Approximate values: calculated results with some random noise added.

For Ge in Ta at 650 K, the approximate DFT-r2SCAN free energy of solute segregation to grain boundaries is -1.36 eV.
Property: energy per unit area to separate the interface into unrelaxed slabs; system: the Co(10-10)–monolayer arsenene interface (remark: the sheet didn't stay whole); approximate r²SCAN+rVV10 value: about 2.45 J m⁻².
Evaluating the ΔE (substituting for Si in bulk Si0.75Ge0.25, relative to the main interface site) for substitutional N on Ge or Si sites at the Si/Si0.75Ge0.25(001) heterointerface (incorporated dose: 1.66x10^14 at/cm2) (remark: another sort of site lies lower; the alloy is an ordered stand-in; a nearly equal site gives another shift) with approximate DFT-r2SCAN gives about 0.1 eV.
The energy of the highest saddle point for an impurity jump obtained with approximate DFT-r2SCAN for copper-vacancy-assisted migration of copper-site tungsten in Cu is about 1.0 eV.
The value we adopt for the approximate DFT-r2SCAN segregation energy normalized by the number of defects of a Σ11(113) grain boundary in Mo with a vacancy at the tight site is about -2.81 eV.
